At the ML-hybrid DFT (HSE06) level, a-Ga20Te74Se6 (at.%) (remark: a learned potential made the glass) shows an estimated gap without tail states of 1.3 eV.
At the ML-r2SCAN+D3 level, a-Ge6As5Te89 (at.%) (remark: a learned potential made the glass) shows an estimated gap without tail states of 0.9 eV.
At the ML-hybrid DFT (HSE06) level, a-Si0.82Al0.18O0.95N0.64 (remark: a learned potential made the glass) shows an estimated gap with tail states of 4.7 eV.
According to ML-DFT (r2SCAN), a-Ga0.55Ta0.35Ti0.1O1.03N0.58 (remark: a learned potential made the glass) has an estimated gap with tail states of 2.5 eV.
At the ML-r2SCAN+D3 level, a-Ge8P26Se66 (at.%) (remark: a learned potential made the glass) shows an estimated gap without tail states of 1.7 eV.
At the ML-r2SCAN+D3 level, a-Ge15Te10Se75 (at.%) (remark: a learned potential made the glass) shows an estimated gap without tail states of 1.5 eV.
According to ML-r2SCAN+D3, amorphous Si25Ga17Se49S9 (remark: a learned potential made the glass) has an estimated gap without tail states of 2.1 eV.
According to ML-hybrid DFT (HSE06), a-Ge21Te70Se9 (at.%) (remark: a learned potential made the glass) has an estimated gap without tail states of 1.3 eV.